About these data: all values are estimated by a machine-learned model of the named method and are neither calculated nor measured. Some random noise has been added.

Note on an interstitial Na atom at the interface between TiNi2Ga and Si(001) (remark: an idealized interface): segregation energy (negative when the best interface site is more stable than a site inside the semiconductor) with ML-predicted r2SCAN is about -0.2 eV.
The pair dissociation energy (energy needed to split the neutral pair into isolated neutral defects) that ML-predicted HSE06 assigns to the nearest-neighbour pair of substitutional Pd on the Zn site and an interstitial Sc atom in zinc-blende ZnSe is about 2.7 eV.
The ML-predicted HSE06 value of the neutral-pair binding energy for the Ti interstitial and the Cu_i defect side by side in 3C-SiC is 1.0 eV.
We report the ML-predicted r2SCAN+rVV10 relaxed work of separation for the Ag(001)-on-CoSi2(111) (fluorite structure) interface carrying H at a dose of 3.1e14 cm^-2 (remark: this method has passed no lab check, and failed one on pairs that react) as about 1.83 J/m².
The ML-predicted HSE06 functional places the binding energy (cost of moving the two defects far apart, all species neutral) for the first-neighbour pair formed by a vacancy left by a missing Se atom and one Ba atom in place of a host W atom in monolayer WSe2 at 2.7 eV.
For S occupying one C site directly beside the Mn interstitial in 3C-SiC, the ML-predicted HSE06 binding energy (drop in energy from two distant neutral defects to one neutral pair) is 0.9 eV.
Property: work of separation (relaxed, with the impurity staying on whichever surface gives the lower energy); system: Ti5Si3(10-10) (Mn5Si3 structure) covered first with N impurities at 1.1e15 cm⁻² and then with V(110) (remark: not checked against measurements); ML-predicted r2SCAN value: 3.4 J/m².
When Pt(001) on fluorite-type SrF2(111) with an amount of Cr equivalent to 0.60 ML trapped beneath the film (remark: this method failed a lab check: a work of adhesion's change between two substrates) is treated with ML-predicted r2SCAN+rVV10, the work of separation (relaxed, with the impurity staying on whichever surface gives the lower energy) is about 1.2 J/m².
This section concerns N on a host lattice site sitting between the Pt3Si (cementite type) film and the SiGe(001) surface (remark: an idealized interface), whose segregation energy (dopant energy at the best interface site minus that inside the semiconductor) in ML-predicted r2SCAN is about -1.6 eV.
ML-predicted r2SCAN energy of segregation (dopant at the optimal interface site minus dopant in the semiconductor) for the Cl_i defect at the interface of Si(001) with an overlayer of Ca (remark: an idealized interface): -7.0 eV.
Modelling a single Mn atom replacing Ti and one Mn atom in an interstitial position in adjacent positions in the TiO2 (P42/mnm) lattice (remark: all defects neutral) with ML-predicted HSE06, one finds that the pair binding energy is 3.15 eV.
